Estimates, from a fitted model

Columns: ML-estimated resistivity [μΩ cm]; ML-estimated bulk modulus B [GPa]; ML-estimated shear modulus [gigapascals]; ML-estimated Debye temperature [K]
YZnGa, 42.2 77 60 369
Mn3Co (Im-3, No. 204), 87 124 90 453
Fe2Mn9Tb, 180 114 67 382
Sr2S6Rh7, 131 128 49 318
Si2Pt, 38.6 171 70 361
Mn3PbGa, 168 75 43 271
CePtIn3.77Zn0.23, 42.8 80 36 206
Pd3CaN, 56 130 47 242
Ta0.5V0.5N, 61 313 190 577
Ag1.74Te6Mo6Pt0.06, 185 35.1 16 164
GdB2Rh2C, 70 192 70 383
PdPtSi, 57 203 62 278
TaGeAs, 196 164 100 390
NaCoSi, 67 43.0 32 350
Tb0.675Zn0.225Fe4Sb12, 176 91 55 299
DyNb6Te6, 181 80 40 239